Rough figures, taken from calculations and perturbed at random

We ran approximate HSE06 hybrid DFT on the N–Si complex (N_O–Si_Hf) in monoclinic HfO2 in P21/c (remark: N_O–Si_Hf(+4) has rearranged away from the named sites) and found that its Eb for (N_O-Si_Hf)⁺⁴ formed from N_O⁺⁴ + Si_Hf⁰ (> 0 is attractive) is 2.77 eV.